Estimates, from a fitted model

# ML-estimated thermal conductivity [W/(m K)]; ML-estimated Knoop hardness [GPa]; ML-estimated mean atomic volume [Å³]
CoDySCl2 1.60, 2.2, 22
BeGeP2 56, 12, 17.4
SrS3C 1.01, 1.4, 22
As1.82Sb0.18S3 1.26, 0.45, 24
Fe3Ge2S6 2.56, 3.0, 18.5
TiGeRu 5.1, 8, 14.9
FeBi 7.4, 2.2, 21
P2PtO6 9.5, 6.3, 13.4
InSbO4·H2O [P-1, no. 2] 4.87, 5.0, 10.5
PbBi2O4 1.38, 2.3, 18.0
Al5Nd3S12 [Ia-3d, no. 230] 2.14, 4.5, 21
ZnCsH3 1.50, 1.4, 19.4
Ga7Se8 11.5, 1.7, 24
IrAuTe2 11.4, 2.2, 24
Na2GaTaMo7O26 1.76, 4.4, 15.1
C0.6N0.4 32.9, 8.0, 11.4
MgCaGeO4 3.68, 6.7, 13.0
Ce2LaKO6 [Pm-3m, no. 221] 3.46, 6.2, 16.1
PrSb3Ru 6.9, 3.7, 24
Zr1.007Se0.2S1.8 4.54, 2.6, 23
Ba0.3Sr0.7F2 [Fm-3m] 3.49, 1.4, 17.4
CuGa2Te4 3.31, 2.4, 29
Cd4SrSe5 1.27, 1.1, 27
Re3Mg2Ge4O16 4.06, 10, 11.6